Surrogate-model predictions

| Formula | Theory | Remark | Work of separation [J/m²] |
|---|---|---|---|
| SrIn$_{2}$P$_{2}$(10-10) covered by BaMoO$_{3}$(110) | estimated r²SCAN+rVV10 | this method failed a lab check: work of separation | 0.84 |
| P63/mmc MnAs(10-10) on Pmc21 AlInN2(100) [wurtzite (11-20)] | estimated r²SCAN+rVV10 | this method failed a lab check: work of separation | 1.44 |